Estimates from a network trained on simulations for real and hypothetical materials (not calculations)

Calculations on a (10-2)-oriented monoclinic NaRuO2(SeO4)·H2O surface [No. 14] with ML-DFT-r2SCAN yield an ionisation energy of 6.28 eV. With ML-HSE06 + SOC, we obtain for Zn0.4375Mg0.5625S0.0625Se0.9375/In0.3125Al0.1875Ga0.5As on GaAs(110) (remark: this method failed a lab check) a VBO (Zn0.4375Mg0.5625S0.0625Se0.9375 − In0.3125Al0.1875Ga0.5As) of -1.50 eV. Calculations on tetragonal CoSc3Zn [No. 123] with ML-DFT-r2SCAN yield a free-carrier plasma frequency of 3.12 eV. With ML-DFT-r2SCAN, we obtain for the largely disordered Mo3Rh–a-Al2O3 interface, with 4.5 O/nm² at the interface (remark: a learned potential made the glass) an ideal work of separation with unrelaxed surfaces of 2.19 J m-2.